Rough figures, taken from calculations and perturbed at random

{"formula": "GaP", "sg": "F-43m", "case": "Ni in interstitial configuration in the 0 charge state, zinc-blende", "xc": "approximate r2SCAN", "energy barrier for diffusion (excluding formation) (in all three dimensions) [eV]": 0.79}
{"formula": "bixbyite Sc2O3", "case": "Fe_Sc-V_Sc pair, q = -3, unpaired electrons: 5", "xc": "approximate r2SCAN", "migration energy (in all three dimensions) [eV]": 2.15}
{"formula": "wurtzite AlN", "case": "He_i, q = 0", "xc": "approximate r2SCAN", "hopping barrier for long-range diffusion (along [0 0 1]) [eV]": 1.54}
{"formula": "Y2O3", "sg": "Ia-3", "case": "interstitial Pt diffusion, bixbyite, charge 0", "xc": "approximate r2SCAN", "diffusion barrier (in all three dimensions) [eV]": 1.32}
{"formula": "In2O3", "case": "interstitial K atom in the +1 charge state, bixbyite", "xc": "approximate HSE06", "rate-limiting migration barrier (in all three dimensions) [eV]": 1.59}
{"formula": "ZrO2", "case": "Ag in interstitial configuration in charge state +1, monoclinic", "xc": "approximate r2SCAN", "energy barrier for diffusion (excluding formation) (in all three dimensions) [eV]": 3.47}
{"formula": "NiSi2", "sg": "Fm-3m", "case": "Ga_Ni–V_Ni pair, fluorite-type", "xc": "approximate r2SCAN", "remark": "In r2SCAN the search met a form with two or more host atoms on other elements' sites, 3.3 eV under the path's top; The r2SCAN search in 96 sites also met a path whose top is at only about 3.0 eV", "activation energy for migration (in all three dimensions) [eV]": 3.61}
{"formula": "wurtzite ZnO", "case": "Pt(i) in charge state +1, unpaired electrons: 1", "xc": "approximate HSE06", "migration enthalpy (within the (0 0 1) plane) [eV]": 0.98}